Properties predicted by machine learning for materials that may not exist:

crystal	space group	theory	electronic dipole polarizability [Å³ per formula unit]
monoclinic Rb2Te4PtPb2Au	P21/c	ML-r2SCAN and r2SCAN+rVV10	59.3
triclinic GaGe2NH2Br	P-1	ML-HSE	17.8
triclinic SrBaMnTe3	P1	ML-r2SCAN+rVV10 and PBEsol+U	33.3
orthorhombic La(TeO3)F	Pnna	ML-r²SCAN	11.1
monoclinic VPO4	P21/m	ML-HSE	7.0
orthorhombic Mg2BN2F	Pnma	ML-r²SCAN	6.55
hexagonal HfZnAsN	P63/mmc	ML-r²SCAN	12.4
orthorhombic MgAlF5	Immm	ML-HSE	4.35
monoclinic Y(PO3)(OH)2	P21	ML-r2SCAN+rVV10 and HSE06	8.0
Ca2ZnAsN	P21/m	ML-r2SCAN and r2SCAN+rVV10	16.4
hexagonal RbNi(SO3)F	P-62m	ML-HSE	9.1
cubic Ba2RhNbO6	Fm-3m	ML-r²SCAN	20.5